Estimates, from a fitted model

For each compound: ML-estimated formation enthalpy [eV/at.]; ML-estimated bulk modulus B [gigapascals]; ML-estimated modulus of elasticity [GPa]; ML-estimated coefficient of linear thermal expansion [ppm/°C]; ML-estimated atomic volume Ω [Å³]
Nb8.2Ni4.8: -0.16, 211, 210, 9.2, 15.29
LuIn5 [F-43m]: -0.28, 55, 57, 19.3, 24.8
Nd5GaNi3Sn3: -0.67, 74, 90, 13.8, 23.1
BaTiZnH2S5: -1.2, 33.9, 48, 14.9, 20.4
Pd3Pt: -0.03, 219, 160, 10.9, 14.79
Sr4ZnSi4O13: -3.3, 101, 120, 10.7, 14.04
SbPb2Se2I3: -0.42, 22.7, 26, 23.8, 34.0
V7Pb: -0.04, 156, 160, 9.2, 14.62
Zr0.99Pt0.01B2: -1.1, 241, 519, 6.2, 10.16
Ag8SiSe6: -0.23, 48.0, 34, 18.0, 21.9
Ag3O2: -0.12, 82, 41, 10.3, 15.27
CoAuF6: -1.5, 24.4, 44, 20.7, 13.25
Pr3TcO8: -3.0, 123, 140, 9.8, 13.99
FeH3 (iron trihydride): 0.08, 107, 220, 16.1, 5.73
Na8GeS6: -1.2, 29.8, 36, 26.7, 22.4
Tb0.8Gd0.2CoO2.982: -2.7, 202, 250, 9.0, 10.59